Surrogate-model predictions

chromium monoboride (010) (Cmcm)/Pd13Te3(100) (Fd-3m) stack by ML-r2SCAN+rVV10 → work of separation W_sep 3.86 J/m^2
Fm-3m NiSi2(111) on Fm-3m Rh(100) by ML-r2SCAN+rVV10 → work of separation W_sep 4.76 J/m^2
platinum silicide (011) (Pnma)/copper tungsten sulfide (001) (I-42m) stack by ML-r2SCAN+rVV10 (remark: this method failed a lab check: work of separation) → work of separation W_sep 0.56 J/m^2
I4/mmm Bi2O2Se(103) on P63/mmc CaIn2P2(10-10) by ML-r2SCAN+rVV10 → work of separation W_sep 0.69 J/m^2
hafnium(0001) on magnesium oxide (001) by ML-r2SCAN+rVV10 (remark: this method failed a lab check: a work of adhesion's change between two substrates) → work of separation W_sep 1.18 J/m^2
BaNb4O6(001) (P4/mmm)/SmRh(111) (Pm-3m) stack by ML-r2SCAN+rVV10 → work of separation W_sep 2.47 J/m^2
tantalum diboride (10-11) (P6/mmm)/osmium(10-10) (P63/mmc) stack by ML-r2SCAN+rVV10 → work of separation W_sep 4.92 J/m^2
nickel disilicide (110) (Fm-3m)/indium monotelluride (111) (Fm-3m) stack by ML-r2SCAN+rVV10 → work of separation W_sep 1.19 J/m^2
ruthenium dioxide (101) (P42/mnm)/copper scandium oxide (11-20) (P63/mmc) stack by ML-r2SCAN+rVV10 (remark: this method failed a lab check: work of separation) → work of separation W_sep 1.14 J/m^2
MgAg(100) (Pm-3m)/lead telluride (100) (Fm-3m) stack by ML-r2SCAN+rVV10 (remark: this method failed a lab check: work of separation) → work of separation W_sep 1.01 J/m^2
neodymium oxide (0001) (P-3m1)/digallium pentatelluride (100) (I4/m) stack by ML-r2SCAN+rVV10 → work of separation W_sep 0.42 J/m^2
Ba2OTe(001) (P4/nmm)/Zr3GeO8(001) (I-42m) stack by ML-r2SCAN+rVV10 → work of separation W_sep 0.65 J/m^2
rhenium(0001) on V-terminated SrVO3(001) by ML-r2SCAN+rVV10 (remark: this method has passed no lab check, and failed one on pairs that react) → work of separation W_sep 1.96 J/m^2
Immm Li2PdO2(011) on Pbcm CaNb2O4(010) by ML-r2SCAN+rVV10 → work of separation W_sep 1.3 J/m^2
R-3 La4Ti3O12(10-14) on I-42m Cu2CdSnS4(001) by ML-r2SCAN+rVV10 → work of separation W_sep 0.73 J/m^2
tungsten carbide (10-10) (P-6m2)/CoPt(001) (P4/mmm) stack by ML-r2SCAN+rVV10 → work of separation W_sep 5.02 J/m^2
dirhodium phosphide (110) (Fm-3m)/tungsten(111) (Im-3m) stack by ML-r2SCAN+rVV10 → work of separation W_sep 4.46 J/m^2
R-3m CuAlO2(01-12) on P63/mmc InSe(0001) by ML-r2SCAN+rVV10 → work of separation W_sep 0.33 J/m^2
CoPt(100) (P4/mmm)/terbium(0001) (P63/mmc) stack by ML-r2SCAN+rVV10 → work of separation W_sep 5.1 J/m^2
thorium monoselenide (100) (Fm-3m)/germanium telluride (11-20) (R3m) stack by ML-r2SCAN+rVV10 (remark: this method failed a lab check: work of separation) → work of separation W_sep 1.22 J/m^2
magnesium bromide (0001) (P-3m1)/calcium tungstate (112) (I41/a) stack by ML-r2SCAN+rVV10 → work of separation W_sep 0.23 J/m^2
silver aluminum selenide (101) (I-42d)/Cs2Se3(110) (Cmc21) stack by ML-r2SCAN+rVV10 → work of separation W_sep 0.53 J/m^2
platinum(110) (Fm-3m)/strontium indate (001) (Pnma) stack by ML-r2SCAN+rVV10 (remark: this method failed a lab check: work of separation) → work of separation W_sep 1.96 J/m^2
SrSn(001) (Cmcm)/calcium metaniobate (100) (Pbcn) stack by ML-r2SCAN+rVV10 (remark: this method failed a lab check: work of separation) → work of separation W_sep 1.33 J/m^2
thorium(110) (Fm-3m)/trimolybdenum silicide (110) (Pm-3n) stack by ML-r2SCAN+rVV10 → work of separation W_sep 3.72 J/m^2
Cmcm ZrGe2(021) on Fm-3m Co2FeSi(110) by ML-r2SCAN+rVV10 → work of separation W_sep 2.9 J/m^2
niobium diboride (10-11) (P6/mmm)/scandium monosulfide (100) (Fm-3m) stack by ML-r2SCAN+rVV10 → work of separation W_sep 1.56 J/m^2
CoGa3(001) (P42/mnm)/aluminum antimonide (100) (F-43m) stack by ML-r2SCAN+rVV10 (remark: this method failed a lab check: work of separation) → work of separation W_sep 2.13 J/m^2
neodymium monosulfide (100) (Fm-3m)/MgAg(100) (Pm-3m) stack by ML-r2SCAN+rVV10 → work of separation W_sep 1.08 J/m^2
thallium bromide (100) (Pm-3m)/silicon(110) (Fd-3m) stack by ML-r2SCAN+rVV10 → work of separation W_sep 0.76 J/m^2
R-3m PtCoO2(01-12) on P-3m1 Tm2O2S(0001) by ML-r2SCAN+rVV10 (remark: this method failed a lab check: work of separation) → work of separation W_sep 1.74 J/m^2
thallium(0001) on calcium zirconate (001) by ML-r2SCAN+rVV10 (remark: this method failed a lab check: a work of adhesion's change between two substrates) → work of separation W_sep 0.52 J/m^2